Estimated by a model fitted to DFT

{"formula": "Pm-3m AuZn(110) on I4/mmm Bi2O2Se(101)", "xc": "estimated r²SCAN+rVV10", "remark": "this method failed a lab check: work of separation", "work of separation [J/m^2]": 0.82}
{"formula": "monoclinic As2Se3(010) covered by cubic antiperovskite Na3OCl(110)", "xc": "estimated r²SCAN+rVV10", "work of separation [J/m^2]": 0.55}
{"formula": "tetragonal Hf2Ge(101) covered by hexagonal close-packed Lu(10-11)", "xc": "estimated r²SCAN+rVV10", "work of separation [J/m^2]": 2.97}
{"formula": "orthorhombic Ru2Si(010) covered by cubic RuAl(100)", "xc": "estimated r²SCAN+rVV10", "work of separation [J/m^2]": 5.23}
{"formula": "NaCl-type TbAs(100) covered by body-centered cubic K(100)", "xc": "estimated r²SCAN+rVV10", "work of separation [J/m^2]": 0.68}
{"formula": "SiC(110) [F-43m] covered by orthorhombic CaTi2O4(021)", "xc": "estimated r²SCAN+rVV10", "remark": "this method failed a lab check: work of separation", "work of separation [J/m^2]": 3.4}
{"formula": "C49 ZrSi2(001) covered by B2 HoHg(110)", "xc": "estimated r²SCAN+rVV10", "work of separation [J/m^2]": 2.4}
{"formula": "orthorhombic HfSi2(010) covered by hexagonal LaCu2(0001)", "xc": "estimated r²SCAN+rVV10", "work of separation [J/m^2]": 3.26}
{"formula": "cubic NiAl(110) covered by rhombohedral Ni3Se2(01-12)", "xc": "estimated r²SCAN+rVV10", "work of separation [J/m^2]": 1.59}
{"formula": "rhombohedral GeTe(11-20) covered by tetragonal Ba3SiO5(112)", "xc": "estimated r²SCAN+rVV10", "work of separation [J/m^2]": 0.42}
{"formula": "B1 LiF(100) covered by cubic PbTe(100)", "xc": "estimated r²SCAN+rVV10", "work of separation [J/m^2]": 0.26}
{"formula": "tetragonal Nb5Ge3(211) covered by face-centered cubic Pb(100)", "xc": "estimated r²SCAN+rVV10", "work of separation [J/m^2]": 1.91}
{"formula": "tetragonal Y2BiO2(001) covered by orthorhombic ScGe2(021)", "xc": "estimated r²SCAN+rVV10", "work of separation [J/m^2]": 2.52}
{"formula": "B1 LiF(100) covered by B2 ThTe(110)", "xc": "estimated r²SCAN+rVV10", "remark": "this method failed a lab check: work of separation", "work of separation [J/m^2]": 0.58}
{"formula": "rock salt-structured NbN(001) with a Ce(111) overlayer", "xc": "estimated r²SCAN+rVV10", "remark": "this method has passed no lab check, and failed one on pairs that react", "work of separation [J/m^2]": 2.56}
{"formula": "cubic YB12(110) covered by tetragonal W2B(101)", "xc": "estimated r²SCAN+rVV10", "work of separation [J/m^2]": 4.94}
{"formula": "cubic BAs(111)A covered by hexagonal Pt2Si3(0001)", "xc": "estimated r²SCAN+rVV10", "remark": "this method failed a lab check: work of separation", "work of separation [J/m^2]": 2.56}
{"formula": "Cmcm HfSi2(010) on R-3m Bi2Te3(0001)", "xc": "estimated r²SCAN+rVV10", "remark": "this method failed a lab check: work of separation", "work of separation [J/m^2]": 1.32}
{"formula": "MgCu2-type YPt2(111) covered by cubic LaRh2(111)", "xc": "estimated r²SCAN+rVV10", "work of separation [J/m^2]": 3.91}
{"formula": "P4/mmm NbRu(110) on R-3m MgB9N(10-11)", "xc": "estimated r²SCAN+rVV10", "remark": "this method failed a lab check: work of separation", "work of separation [J/m^2]": 4.54}
{"formula": "hexagonal MoTe2(0001) covered by cubic Mo3Ga(111)", "xc": "estimated r²SCAN+rVV10", "remark": "this method failed a lab check: work of separation", "work of separation [J/m^2]": 1.51}
{"formula": "monoclinic ZrO2(110) covered by orthorhombic CaAg(010)", "xc": "estimated r²SCAN+rVV10", "remark": "this method failed a lab check: work of separation", "work of separation [J/m^2]": 1.14}
{"formula": "P6/mmm MgB2(10-11) on Pbcn FeAl3Si2(001)", "xc": "estimated r²SCAN+rVV10", "work of separation [J/m^2]": 2.18}
{"formula": "1:2 ordered perovskite Ba3MgNb2O9(11-20) covered by cubic Cs2TeCl6(110)", "xc": "estimated r²SCAN+rVV10", "work of separation [J/m^2]": 0.68}